Estimates for ideal, clean interfaces

When the cubic PaAs (100)/orthorhombic AuSn4 (010) interface is calculated with surrogate r2SCAN+rVV10, the work of separation is 1.37 J m-2.
When the cubic AlAs (110)/orthorhombic BaCl2 (100) interface is calculated with surrogate r2SCAN+rVV10, the work of separation is 0.63 J m-2.